Calculated results with some random noise added

Within approximate r²SCAN, Au migration by the interstitial mechanism in BeO (P63mc) (wurtzite, charge +1) is found to have a migration energy for two-dimensional diffusion in the (0 0 1) plane of 0.98 eV.

Within approximate r²SCAN, diffusion of interstitial H in 3C-SiC (F-43m, cubic) (q=-1) (remark: The final single points moved r2SCAN's barrier by -0.21 eV, so it depends on the k-points, or on which electronic state a run finds; At the lowest form or the saddle a carrier is only weakly bound, and spreads over much of the supercell) is found to have an energy barrier for three-dimensional migration of 1.61 eV.